Estimated by a model fitted to DFT

Compound	Symmetry	Case	Theory	Remark	Result
ZrO2	-	Au interstitial, q = +1, tetragonal	ML-r2SCAN	-	activation energy for migration 1.67 eV
zinc-blende CdTe	F-43m	Ga on Cd's site next to Zr on Cd's site	ML-estimated HSE06	-	binding energy (attraction positive) for Ga_Cd(+1) + Zr_Cd(+2) → Ga_Cd–Zr_Cd(+3) -0.44 eV
baddeleyite-type HfO2	-	first-neighbour pair formed by a single Na atom replacing Hf and Re substituting for Hf	ML-predicted HSE06	-	stabilization energy of the pair in Na_Hf(-3) + Re_Hf(+2) → Na_Hf–Re_Hf(-1) 1.69 eV
wurtzite GaN	P63mc	nearest-neighbour pair of the Si-on-N substitution and an interstitial K atom	ML-estimated HSE06	-	binding energy of the pair in charge state +2 -0.02 eV
ZnTe	-	Br on interstitial sites carrying total charge -1, zinc-blende	estimated HSE06	-	migration barrier 0.83 eV
beta-Si3N4	-	Zr at a site normally held by Si and one Hf atom in place of a host Si atom side by side	surrogate HSE06	-	neutral complex dissociation energy 0.03 eV
quartz-type GeO2	-	Si at a Ge site next to a Cl interstitial	estimated HSE06	-	fixed-charge binding energy (q = 0) 0.21 eV
cuprite Cu2O	-	one Sr atom in place of a host Cu atom paired with Cl substituting for O at nearest-neighbour distance	ML-HSE06	shallow levels aren't counted	thermodynamic +2/0 level above the valence band 0.72 eV
α-Al2O3	-	Cd_Al-Cu_i pair	ML-HSE06	shallow levels aren't counted	transition level above valence band (+2/+1) 1.12 eV
silicon	-	extra Be atom between lattice sites with B occupying one Si site as its nearest neighbour	surrogate HSE06	-	pair binding energy (B_Si(-1) + Be_i(+2) → B_Si–Be_i(+1)) 1.04 eV
zinc-blende AlAs	-	Mo on the Al sublattice paired with the Mo-on-Al substitution at nearest-neighbour distance	ML-HSE06	-	complex binding energy with E_F at mid-gap 0.27 eV
zinc-blende ZnSe	-	complex of the P-on-Se substitution and O on the Se sublattice at nearest-neighbour separation	ML-estimated HSE06	-	binding energy (positive if they attract) (between neutral defects) 0.16 eV